Estimates, from a fitted model

# ML-estimated band gap energy [eV]
rhombohedral TlSbSeS (R3̄m, rhombohedral) = 1.0
Rb₂GeH₆ = 3.2
Rb3Li(WO4)2 (P-3m1) = 5.6
Pr₃WBr₀.₃Cl₂.₇O₆ = 3.5
EuMo0.99W0.01O4 = 2.3
Be0.6Zn0.4O (P63mc) = 6.1
BaP₄ = 1.7
CsIrS₂O₈ = 2.9
Ba2ScAlS5 = 3.2
MnTeO₄ = 2.5
Ag₃Zn₂Sc₃Se₂S₆ = 1.7
B₀.₂₅In₀.₇₅As = 0.55
Gd2Sn0.95Si0.05S5 = 1.6
Pb₀.₂Sn₃.₈As₄Ru = 0.48
Zn2Cd2Rh2Se7 = 1.1
Cs₈BeTePb₂Se₆ = 2.0